Calculated results with some random noise added

Task: estimate the approximate HSE06 result for hafnium on the zirconium site beside carbon in place of one oxygen atom in monoclinic ZrO2 (remark: C_O–Hf_Zr(+6) may not be converged).
Answer: ε(+6/+4) − E_V 2.05 eV

Q: What does approximate HSE06 give for C in place of one Al atom next to a C_Al substitution in corundum (Al2O3)?
A: The reaction energy gain for C_Al(-1) + C_Al(-1) → C_Al–C_Al(-2) is 4.47 eV.

Q: What does approximate HSE06 give for C on O's site next to a vacancy of O in polar orthorhombic HfO2?
A: The defect-pair binding energy for C_O(-2) + v_O(+2) → C_O–v_O(0) is 1.84 eV.

Task: estimate the approximate HSE06 result for a vacancy on the Ga site paired with a F interstitial in wurtzite GaN (remark: v_Ga–F_i can rearrange into a lower defect; F_i can rearrange into a lower defect).
Answer: binding energy (positive if they attract) (v_Ga(-1) + F_i(-1) → v_Ga–F_i(-2)) 1.81 eV

Q: What does approximate r2SCAN give for Sn_int in the +2 charge state in rutile GeO2 (remark: r2SCAN's barrier changed by -0.31 eV from the smaller supercell to the larger, so it may not be converged in the cell's size; In r2SCAN, at the highest saddle, a mostly filled level lies 0.25 eV above the host's conduction edge, so with that method's gap the defect may not hold this charge there)?
A: The activation energy for migration (within the (0 0 1) plane) is 2.67 eV.

Task: estimate the approximate r2SCAN result for interstitial He diffusion in BAs (space group F-43m) (zinc-blende, charge 0).
Answer: hopping barrier for long-range diffusion (in all three dimensions) 1.18 eV

Task: estimate the approximate HSE06 result for interstitial C with charge 0 in WSe2 (bulk 2H).
Answer: energy barrier for diffusion (excluding formation) (within the (0 0 1) plane) 1.6 eV

Q: What does approximate HSE06 give for a nearest-neighbor pair of W substituting for Mo and P in place of one S atom in bulk 2H-MoS2?
A: The binding energy (attraction positive) for P_S(-1) + W_Mo(0) → P_S–W_Mo(-1) is 0.2 eV.

Q: What does approximate HSE06 give for a vacant Sb site next to a H interstitial in zinc-blende GaSb (remark: v_Sb–H_i can rearrange into a lower defect)?
A: The +2/0 level below the conduction band minimum is 0.66 eV.

Q: What does approximate HSE06 give for a complex of Au in place of one Si atom and a Mn atom at an interstitial site in silicon?
A: The binding energy (positive if they attract) (Au_Si(-1) + Mn_i(0) → Au_Si–Mn_i(-1)) is 1.88 eV.

Task: estimate the approximate HSE06 result for diffusing Ti interstitials [+4] in garnet Y3Al5O12 (remark: In r2SCAN a form with the displaced host atom further from the guest, or the host further rearranged, lies up to 0.2 eV below the lowest compact form).
Answer: migration barrier (in all three dimensions) 1.74 eV

Q: What does approximate HSE06 give for Ga on Si's site next to interstitial F in 4H-SiC?
A: The energy gain upon Ga_Si(-1) + F_i(+1) → Ga_Si–F_i(0) is 0.33 eV.